Machine-learning estimates, not calculations

At the ML-predicted HSE level, C on Ge's site next to Sb on Ge's site in diamond-cubic Ge (space group Fd-3m) (remark: shallow levels aren't counted) shows a (−/0) charge transition level above the VBM of 0.67 eV. At the surrogate HSE level, Ca on Hf's site next to P on Hf's site in monoclinic HfO2 (space group P21/c) shows an E_bind (neutral pair from neutral constituents, isolated defects minus complex) of 3.81 eV. At the surrogate HSE level, the (Al(Si)–O(i)) defect complex in alpha-quartz silicon dioxide (space group No. 154) shows an E_bind (Al(Si)⁺ + O(i)⁺ ⇌ (Al(Si)–O(i))²⁺, isolated defects minus complex) of 1.77 eV. According to surrogate HSE, F on O's site next to interstitial K in cubic Sc2O3 (space group Ia-3) has an E_bind (F(O)⁻ + K(i)⁺ ⇌ (F(O)–K(i))⁰, isolated defects minus complex) of 0.75 eV. At the ML-estimated HSE level, Be on Ga's site next to interstitial Co in wurtzite GaN (space group P63mc) shows an E_bind (Be(Ga)⁰ + Co(i)²⁺ ⇌ (Be(Ga)–Co(i))²⁺, isolated defects minus complex) of 2.09 eV. According to surrogate HSE, the (In(Ga)–Mn(i)) defect complex in gallium antimonide (remark: shallow levels aren't counted) has a (0/+) charge transition level above the VBM of 0.48 eV. At the ML-estimated HSE level, the (P(Al)–O(i)) defect complex in alpha-aluminum oxide (space group No. 167) (remark: shallow levels aren't counted) shows a (4−/2−) charge transition level above the VBM of 6.79 eV. According to surrogate HSE, the (Al(Ga)–Sn(Ga)) defect complex in gallium(III) arsenide has an E_bind (Al(Ga)⁰ + Sn(Ga)⁺ ⇌ (Al(Ga)–Sn(Ga))⁺, isolated defects minus complex) of -0.01 eV.